Compound	Space group	Theory	Remark	Result
Ba₂Mg₁₆Cd₃Hg₃S₂₄	P1	ML-DFT-r2SCAN	-	mean lattice thermal conductivity with one isotope of each element at 300 K by the Boltzmann equation in r2SCAN 1.26 W/(m K)
CoSi₂/AlGaN₂(101̄0) contact	-	ML-DFT-r2SCAN	-	interface energy 1.91 J/m²
Bi₃Se₂S₂Cl(001)	P2₁/c	ML-r2SCAN+rVV10	-	surface energy 0.24 J/m2
amorphous Zn57Si18Sn15S10 oxide	-	ML-r2SCAN+rVV10	a learned potential made the glass	density 4.79 g/cm³
C₁₃H₂₁Cl₂Ir	P1̄	ML-r2SCAN+rVV10	-	hole mass 17.6 m_e
MnLuF₅	Pbam	ML-r2SCAN+U	-	shear modulus 32.7 GPa
K6TeO6	R-3	ML-PBE0	-	estimated band gap 4.15 eV
I-42d AgAlS2(101) on P63/mmc WS2(0001)	-	ML-r2SCAN+rVV10 with HSE06 band edges	-	valence offset (film less substrate) -0.81 eV